| formula | space group | method | reflectance (633 nm) [%] |
|---|---|---|---|
| Sc2Pt9Mn | Pmma | ML-r2SCAN | 54.7 |
| MgAuTe$_{4}$ | C2/m | ML-r2SCAN+rVV10 | 71.0 |
| Sc2CoNiRuSi | P-1 | ML-r2SCAN | 56.9 |
| La$_{5}$MnSe$_{5}$ | C2/m | ML-r2SCAN+rVV10 | 22.7 |